Machine-learning estimates, not calculations

Calculations on the Nb–F complex (Nb_{C}–F_{C}) in 4H-SiC with ML-predicted HSE06 yield a binding energy (positive if they attract) (F_C(0) + Nb_C(0) → F_C–Nb_C(0)) of 2.13 eV.